Machine-learning estimates, not calculations

wurtzite GaN [P63mc], interstitial Be next to interstitial Be / surrogate HSE06 / complex binding energy for total charge +1: -0.05 eV
β-Ga2O3, complex of rhenium on the gallium site and an extra, interstitial potassium atom / ML-predicted HSE06 / binding energy for all-neutral constituents: 0.11 eV
c-BN, complex of O substituting for N and Mo occupying one B site at nearest-neighbour separation / ML-HSE06 / binding energy associated with Mo_B(-1) + O_N(-1) → Mo_B–O_N(-2): 3.14 eV
Si-I, complex of B at a Si site and a S_Si substitution / estimated HSE06 / binding energy of the complex formed via B_Si(-1) + S_Si(+2) → B_Si–S_Si(+1): 0.8 eV